Source of all values: a machine-learned model estimating the named method's output, not calculations or measurements. Some random noise has been added.

The ML-estimated r2SCAN data give the relaxed adhesion energy (work per area to split the interface, minimized over which surface keeps the impurity) for the interface between Pd(001) and YOF(0001) (rhombohedral oxyfluoride structure) containing 9.7 atoms of F per square nanometre (remark: not checked against measurements) as 0.32 J/m2.
Applied to the Rh(001)/MgGa2O4(001) (spinel structure) stack with B at 10.1 atoms per nm² between the layers (remark: not checked against measurements), ML-estimated r2SCAN gives the work of separation as 1.3 J/m2.
Density functional theory with ML-estimated r2SCAN puts the work of separation after relaxation for Pt(001) bonded to Si2N2O(110) (sinoite structure) with 7.9 F atoms per square nanometre in between (remark: not checked against measurements) at 0.3 J/m2.
Entry for In(101) bonded to Sr-ended cubic perovskite-type SrVO3(001) with B at a dose of 8.2e14 cm^-2 in between (remark: not checked against measurements): ML-estimated r2SCAN work of separation (relaxed, with the impurity staying on whichever surface gives the lower energy) = 0.6 J/m².
For the Sc(0001)/spinel-type MgAl2O4(001) interface after the addition of a sheet density of 6.1e14 H atoms per cm² (remark: not checked against measurements), we find the ML-estimated r2SCAN relaxed separation work (lower of the values for leaving the impurity on the film or on the substrate) to be 0.46 J/m2.
